These calculated values have been blurred a little, so none is exact

[approximate HSE06] monoclinic HfO2, Mg_Hf-Y_Hf pair (remark: the host may rearrange around Mg_Hf(+1)): complex binding energy for total charge 0 = 0.54 eV
[approximate HSE06] corundum (Al2O3), Ca_Al substitutional defect with Zr at a site normally held by Al as its nearest neighbour: fixed-charge binding energy (q = +2) = 0.45 eV